Estimated by a model fitted to DFT

estimated r²SCAN+rVV10 run on palladium (111)/titanium diantimonide (101) junction finished: work of separation per unit area = 3.23 J m-2